To the reader: each result here is what a machine-learned model estimates the named functional would give, not a calculation or measurement. Some random noise has been added.

The capture energy (drop in energy on adding one neutral interstitial to the neutral cluster) for the complex formed when Nb at an interstitial site joins a monovacancy with two Zn substituted in its first shell in germanium, according to ML-HSE, is about 2.23 eV.
We report the ML-HSE pairing energy (isolated defects minus complex) for neutral defects for Ni$_\text{i}$–Na$_\text{i}$ in diamond-cubic Ge (Fd$\bar{3}$m, No. 227) as about 1.1 eV.
ML-HSE | the dopant-decorated vacancy Mg2BiV in Ge | cluster binding energy (isolated neutral vacancy and dopants minus the neutral cluster) | 4.2 eV
For an extra C atom between lattice sites added to a complex of one vacancy and one P on adjoining lattice sites in α-germanium, the incremental binding energy (separate cluster and interstitial minus the combined complex, all neutral) expected from ML-HSE is about 3.5 eV.
When a niobium–beryllium defect pair (Nb_{Ge}–Be_{Ge}) in diamond-cubic germanium (Fd-3m, no. 227) is treated with ML-HSE, the association energy (neutral pair from neutral constituents, > 0 is attractive) is 0.7 eV.
In ML-HSE, the neutral-interstitial binding energy associated with W at an interstitial site held at a cluster of three S substituted next to a vacancy in diamond-cubic Ge is 2.25 eV.
Note that the ML-HSE neutral-interstitial binding energy for an interstitial vanadium atom bound to a vacancy with three As on neighbouring lattice sites in diamond cubic Si (Fd-3m) is 2.06 eV.
Checked the ML-HSE binding energy (positive if they attract) (between neutral defects) for Pd on Si's site next to interstitial W in zinc-blende SiGe (F-43m, an ordered alloy) and got 1.80 eV.
System: the nitrogen-zirconium pair (N_{Si}–Zr_{Si}) in Si; functional: ML-HSE; association energy (neutral pair from neutral constituents, isolated defects minus complex): about 2.5 eV.
ML-HSE | the lithium-antimony pair (Li_i–Sb_Si) in diamond cubic Si (Fd-3m, no. 227) | E_bind for neutral pair from neutral constituents (energy cost of separating the pair) | about 0.4 eV
The entry for the Nb–Au complex (Nbᵢ–Auᵢ) in zinc-blende Si₀.₅Ge₀.₅ (ordered alloy phase) records the ML-HSE binding energy (positive if they attract) (between neutral defects) as 0.88 eV.
In ML-HSE, the incremental binding energy (separate cluster and interstitial minus the combined complex, all neutral) associated with a vacancy decorated with one Te on adjacent substitutional sites in silicon-I with a single Pt interstitial attached is about 4.3 eV.
For the E_bind for neutral defects (isolated defects minus complex) for the (Cu_Ge + Ni_Ge) complex in diamond-cubic germanium, the ML-HSE value is about 0.2 eV.
Using ML-HSE, we find that the total complex binding energy (summed formation energies of the neutral constituents minus that of the neutral cluster) for a monovacancy with one S and three Bi substituted in its first shell in Si is 8.2 eV.
For B(i)–Al(Si) in zinc-blende SiGe (No. 216, atomically ordered alloy), ML-HSE gives the binding energy Eb (positive means attraction) for neutral pair from neutral constituents as 1.6 eV.
The interstitial trapping energy (energy before capture minus energy after, neutral charge states throughout) for an interstitial Ru atom held at a vacancy decorated with two Zn on adjacent substitutional sites in diamond cubic Si (Fd-3m), according to ML-HSE, is about 2.5 eV.
